ML estimates for real and hypothetical materials (not simulated directly)

junction between ZnSe and InGaAs (In fraction 0.0625), pseudomorphic on GaAs(110)
functional: ML-HSE06 with spin–orbit coupling
remark: this method failed a lab check
conduction band step from ZnSe to In0.0625Ga0.9375As: -0.13 eV

La2CoO4 (space group P42/mbc, No. 135)
functional: ML-r²SCAN+U
remark: without LO-TO splitting
ω_max(Γ): 636 cm⁻¹

junction between AlN and In0.375Al0.1875Ga0.4375N, pseudomorphic on GaN(0001)
functional: ML-HSE06 with spin–orbit coupling
remark: this method failed a lab check
valence band step from In0.375Al0.1875Ga0.4375N to AlN: -0.78 eV

WTiBaN4 (space group P21/m, No. 11)
functional: ML-r2SCAN
m_h*: 1.83 m₀

BiSbP2O8 (space group P21/m, No. 11)
functional: ML-HSE06
electronic contribution to the dielectric constant: 3.43

HgPuP2O8 (space group C2/m, No. 12), O self-interstitial
functional: ML-r²SCAN with HSE06 band edges
remark: further charges may be stable
acceptor level (0/-) above E_v: 2.19 eV

cubic PtAl(110)/monoclinic ZrSe3(001) Schottky contact
functional: ML-r²SCAN+rVV10 with HSE06 band edges
remark: this method failed a lab check
n-SBH: 0.18 eV

Tl3SbS3 (space group R3m, No. 160)
functional: ML-HSE06
electronic contribution to the dielectric constant: 8.6